{"compound": "CaH₁₀LaMgSc", "space_group": "C2/c, No. 15", "method": "ML-r²SCAN shifted to the HSE06 gap", "theoretical maximum power conversion efficiency of a 0.5 μm thick solar cell from direct absorption [%]": 2}
{"compound": "(NH₄)₂CdSr(SCN)₆", "space_group": "P2₁/c, No. 14", "method": "ML-r²SCAN+rVV10 shifted to the HSE06 gap", "theoretical maximum power conversion efficiency of a 0.5 μm thick solar cell from direct absorption [%]": 0}
{"compound": "Na3MnV2F9", "space_group": "P-3m1", "method": "ML-r²SCAN+U shifted to the HSE06 gap", "theoretical maximum power conversion efficiency of a 0.5 μm thick solar cell from direct absorption [%]": 0}
{"compound": "C₂₁H₄₀N₈O₁₁", "space_group": "P1, No. 1", "method": "ML-r²SCAN shifted to the HSE06 gap + SOC", "theoretical maximum power conversion efficiency of a 0.5 μm thick solar cell from direct absorption [%]": 0}
{"compound": "CdO₁₀Pb₃Rb₃Sr₃Tl₃", "space_group": "P1̄, No. 2", "method": "ML-r²SCAN+rVV10 shifted to the HSE06 gap", "theoretical maximum power conversion efficiency of a 0.5 μm thick solar cell from direct absorption [%]": 9}
{"compound": "AlInNa₂Se₄", "space_group": "I4̄2m, No. 121", "method": "ML-r²SCAN shifted to the HSE06 gap", "theoretical maximum power conversion efficiency of a 0.5 μm thick solar cell from direct absorption [%]": 5}
{"compound": "KSeH", "space_group": "P21/m", "method": "ML-r²SCAN+rVV10 shifted to the HSE06 gap", "theoretical maximum power conversion efficiency of a 0.5 μm thick solar cell from direct absorption [%]": 0}
{"compound": "Ba₃LaO₉Ru₂", "space_group": "P6₃/mmc, No. 194", "method": "ML-r²SCAN shifted to the HSE06 gap", "theoretical maximum power conversion efficiency of a 0.5 μm thick solar cell from direct absorption [%]": 23}
{"compound": "C₁₅H₁₃MnLa₂O₄", "space_group": "P1̄, No. 2", "method": "ML-r²SCAN+rVV10 shifted to the HSE06 gap", "theoretical maximum power conversion efficiency of a 0.5 μm thick solar cell from direct absorption [%]": 0}
{"compound": "AlO₇Y₃", "space_group": "Cmcm, No. 63", "method": "ML-r²SCAN shifted to the HSE06 gap", "theoretical maximum power conversion efficiency of a 0.5 μm thick solar cell from direct absorption [%]": 13}
{"compound": "CaNiO₃", "space_group": "C2/m, No. 12", "method": "ML-r²SCAN shifted to the HSE06 gap", "theoretical maximum power conversion efficiency of a 0.5 μm thick solar cell from direct absorption [%]": 5}
{"compound": "AsCuK₂Se₄", "space_group": "Fddd, No. 70", "method": "ML-r²SCAN shifted to the HSE06 gap", "theoretical maximum power conversion efficiency of a 0.5 μm thick solar cell from direct absorption [%]": 27}
{"compound": "TlAl(BO3)2", "space_group": "R-3", "method": "ML-r²SCAN shifted to the HSE06 gap", "theoretical maximum power conversion efficiency of a 0.5 μm thick solar cell from direct absorption [%]": 0}
{"compound": "O₈Ra₆Sn", "space_group": "Fm3̄m, No. 225", "method": "ML-r²SCAN shifted to the HSE06 gap", "theoretical maximum power conversion efficiency of a 0.5 μm thick solar cell from direct absorption [%]": 3}
{"compound": "Ba₂NaS₄SiSr₂", "space_group": "P1̄, No. 2", "method": "ML-r²SCAN shifted to the HSE06 gap", "theoretical maximum power conversion efficiency of a 0.5 μm thick solar cell from direct absorption [%]": 20}
{"compound": "Li₂O₄Y", "space_group": "Pa3̄, No. 205", "method": "ML-r²SCAN+U shifted to the HSE06 gap", "theoretical maximum power conversion efficiency of a 0.5 μm thick solar cell from direct absorption [%]": 2}